Surrogate-model predictions for real and hypothetical materials.

[ML-r2SCAN meta-GGA] Pd2Ni3ZnLa7 (P-3m1, no. 164): B_0 = 49.4 GPa
[ML-r2SCAN meta-GGA] SrB5Rh3W3 (P4/mbm): rigidity modulus = 114 GPa
[ML-r2SCAN meta-GGA] GaRhNi2 (P4/mmm, no. 123): formation energy per atom = -0.30 eV per atom
[ML-HSE06 + spin-orbit coupling] In0.25Al0.75N/Cd0.25Zn0.75O on GaN(0001) (remark: this method failed a lab check): valence-band edge of In0.25Al0.75N above that of Cd0.25Zn0.75O = -0.37 eV
[ML-r2SCAN+rVV10 with HSE06 band edges] R-3m NaInSe2(10-14) on P42/nmc ZrO2(001): valence-band edge of NaInSe2 above that of ZrO2 = 2.78 eV
[ML-r2SCAN with HSE06 band edges] silver tetrathioarsenate (I-42m, no. 121), As_S, in the growth that favours it most (remark: further charges may be stable): formation energy for E_F in the middle of the band gap = 1.55 eV
[ML-r2SCAN+rVV10] Sr2Ca3V3O13 (Pm): B_0 = 78 GPa
[ML-r2SCAN+rVV10] Au(111) deposited on aluminium diboride-structured ScB2(10−11) (remark: this method failed a lab check): work of interfacial separation per unit area = 2.79 J m⁻²
[ML-DD-RSH-CAM] W3Te2Se4 (P-6m2, no. 187), Ta_Te (remark: further charges may be stable): (1+/0) CTL above the VBM = 0.38 eV
[ML-r2SCAN meta-GGA] Pt (Fm-3m), dilute Mn solute: enthalpy of solution from the pure element = -2.15 eV
[ML-DFT (PBEsol)] RuCu4S4 (I-42m, no. 121): rigidity modulus = 35.1 GPa
[ML-r2SCAN meta-GGA] amorphous SiO2–HfO2 dielectric stack whose Tc–Y–O interlayer contains 3.6×10¹⁴ cations per square centimetre (50% Tc and 50% Y) (remark: a learned potential made the glass; this method failed a lab check; the HfO2 is largely crystalline): gate threshold voltage shift = -0.296 V
[ML-r2SCAN meta-GGA] CdTi2N (P63/mmc, no. 194), V_N^0, N-rich: formation enthalpy = 4.95 eV
[ML-r2SCAN with HSE06's shift] amorphous As32Ta42S20Se6 (remark: a learned potential made the glass; this method failed a lab check): estimated band gap energy by the Tauc method = 2.21 eV
[ML-r2SCAN meta-GGA] SiO2/HfO2 (amorphous, oxide dipole layer with Sc/Ti = 50/50) (remark: a learned potential made the glass; this method failed a lab check; the HfO2 is largely crystalline): gate threshold voltage shift = -0.070 V
[ML-r2SCAN+rVV10] Zn3Fe7Si3Ag6Se20 (I-42m, no. 121), at 300 K: lattice thermal conductivity κ_pure of isotopically pure material = 1.01 W/m-K
[ML-r2SCAN meta-GGA] Al2SrSi2 (P-3m1, no. 164), interchange of one Al atom and one Si atom, charge: 0: ΔE for site exchange of a nearby atom pair = 1.88 eV
[ML-r2SCAN with HSE06 band edges] CrCoO3 (R-3, no. 148), P_Cr, in the growth that favours it most (remark: further charges may be stable): formation energy for E_F in the middle of the band gap = 1.78 eV
[ML-r2SCAN meta-GGA] BeCuPd2 (P4/mmm, no. 123): estimated energy band gap = 0.00 eV
[an ML model of the study of adsorption in HSE06+D4 (starting from r2SCAN+rVV10's structures)] Tb2GeTe4(001) surface (P2/m, no. 10): adsorption energy ΔE_O calculated with HSE06+D4 = 0.81 eV
[ML-r2SCAN meta-GGA] Mg2Sc3Ir6Au (P4/mmm): formation energy per atom = -0.70 eV per atom
[ML-r2SCAN+rVV10] GeNb2O7 (Pnna, no. 52): electron band mass = 1.05 m₀
[ML-r2SCAN meta-GGA] amorphous Si71La23Ta6 oxide (remark: a learned potential made the glass): E_form = -3.10 eV per atom
[ML-r2SCAN meta-GGA] AlCr gate electrode on a-ZrO2 (remark: a learned potential made the glass): work per unit area to separate the interface without relaxation = 2.15 J m⁻²